| Formula | Symmetry | Functional | Volume-normalised absorption cross-section of a small spherical particle in water over 700–1350 nm [μm²/μm³] |
|---|---|---|---|
| Sc6Sb5Te | #12 | ML-r2SCAN+rVV10 | 4.89 |